At the ML-r²SCAN+rVV10 level, the (0001) facet of hexagonal H9Ir2K3 in P63/mmc shows a γ_surf of 0.24 J/m^2.

At the ML-r²SCAN+rVV10 level, the (210) facet of cubic Ru2Ti3V3 in Pm-3n shows a γ_surf of 2.88 J/m^2.

At the ML-r²SCAN level, the (001) surface of Ir4InSi in Pnma shows a γ_surf of 1.77 J/m^2.

According to ML-r²SCAN, the (10-10) facet of trigonal Bi2Lu2O7 in P3121 has a γ_surf of 0.77 J/m^2.